These calculated values have been blurred a little, so none is exact.

For C in place of As or P at the interface of In0.5Ga0.5As on InP(001) (1.43×10¹⁴ per cm²), the approximate HSE06 partition energy E_part (in In0.5Ga0.5As − in InP) is -0.24 eV.
[approximate HSE06] The transfer energy from bulk Si to bulk Ge for the Ge/Si(110) heterostructure with an interfacial Ge or Si atom replaced by Al (1.59 × 10¹⁴ atoms per square centimeter) is about -0.67 eV.
Evaluating the partition energy E_part (in In0.5Al0.5P − in In0.5Ga0.5P) for Zn_Al, Zn_Ga or Zn_In at the In0.5Al0.5P/In0.5Ga0.5P(001) interface (1.55 × 10¹⁴ atoms per square centimeter) with approximate HSE06 gives 0.18 eV.
Checked the approximate HSE06 partition energy E_part (in In0.5Al0.5As − in In0.5Ga0.5As) for Cl as an interstitial at the interface of In0.5Al0.5As on In0.5Ga0.5As(001) (1.44×10¹⁴ per cm²) and got about -0.10 eV.
Approximate HSE06 puts the energy to move the dopant from the silicon interior to the Si0.75Ge0.25 interior for Zn in place of Ge or Si at the interface of Si0.75Ge0.25 on Si(110) (1.19×10¹⁴ per cm²) (remark: the alloy is an ordered stand-in) at about -0.29 eV.
For reference, the approximate r²SCAN partition energy E_part (in In0.5Al0.5As − in In0.5Ga0.5As) for Zn_Al, Zn_Ga or Zn_In at the In0.5Al0.5As/In0.5Ga0.5As(001) interface (1.44 × 10¹⁴ atoms per square centimeter) is about 0.28 eV.
Using approximate HSE06, we find that the partition energy E_part (in In0.5Al0.5P − in In0.5Ga0.5P) for As incorporated on the P sublattice at the In0.5Al0.5P-on-In0.5Ga0.5P(001) interface (1.55 × 10¹⁴ atoms per square centimeter) is about 0.12 eV.
The short answer is that the approximate r²SCAN partition energy E_part (in Al0.25Ga0.75N − in GaN) for P incorporated on the N sublattice at the Al0.25Ga0.75N-on-GaN(0001) interface (2.85 × 10¹⁴ atoms per square centimeter) is 0.46 eV.
The value we adopt for the approximate HSE06 partition energy E_part (in AlN − in GaN) of In in place of Al or Ga at the interface of AlN on GaN(0001) (2.85×10¹⁴ per cm²) is about -0.12 eV.
